Estimated by a model fitted to DFT

estimated hybrid DFT (HSE06) predicts that the F$_\text{O}$-Cr$_\text{i}$ complex in ZnO has a binding energy (positive if they attract) (F_O(+1) + Cr_i(+1) → F_O–Cr_i(+2)) of -0.53 eV.

ML-hybrid DFT (HSE06) gives Cu migration by the interstitial mechanism in CdTe (space group F-43m) (zinc-blende, charge +2) a migration barrier of 0.43 eV.